crystal, space group, functional, remark, result
bilayer CoFeTe3, -, ML-r²SCAN+rVV10, this method failed a lab check, work of separation 0.433 J/m²
C₅O₇, "I4₁/amd, tetragonal", "ML-r²SCAN, quasi-harmonic to first order", -, mean linear thermal expansion at 300 K by r2SCAN 20.7 10⁻⁶/K
amorphous Si₀.₈Ga₀.₂O₁.₆₃N₀.₁₈/4H-SiC heterojunction, -, ML-r²SCAN with hybrid band edges, a learned potential made the glass; this method failed a lab check, electron barrier 1.83 eV
Cr4GeSe4O4, Cm, ML-r²SCAN, without LO-TO splitting, highest zone-center phonon 602 cm⁻¹